Machine-learning estimates, not calculations

[ML-estimated HSE] monoclinic HfO2, pair made of selenium substituting for oxygen and an oxygen self-interstitial (remark: shallow levels aren't counted): transition level above valence band (+6/+4) = 0.26 eV